Estimates, from a fitted model

For the model, KAgSnSe3 gets an ML-estimated forbidden gap of 0.88 eV.
For the model, InAs0.74Sb0.26 gets an ML-estimated forbidden gap of 0.15 eV.
For the model, CdH2O1.7S0.3 gets an ML-estimated forbidden gap of 3.41 eV.
For the model, Sr3Zn5In2O11 gets an ML-estimated forbidden gap of 3.17 eV.
For the model, Mg(ZnN)2 gets an ML-estimated forbidden gap of 1.84 eV.
For the model, Sr3Nb2ZnO9 gets an ML-estimated forbidden gap of 4.17 eV.
For the model, CuH2SeS5 gets an ML-estimated forbidden gap of 1.69 eV.
For the model, Sr0.88La0.12TiO3 (space group Pm-3m, #221) gets an ML-estimated forbidden gap of 3.25 eV.
For the model, Li0.77Ag0.23AlSe2 gets an ML-estimated forbidden gap of 3.15 eV.
For the model, SbP2TlSe6 (space group P21, #4) gets an ML-estimated forbidden gap of 1.58 eV.
For the model, HoFe0.6Cr0.4O3 (space group Pnma) gets an ML-estimated forbidden gap of 1.91 eV.
For the model, Cu3AgAsSe6 gets an ML-estimated forbidden gap of 0.44 eV.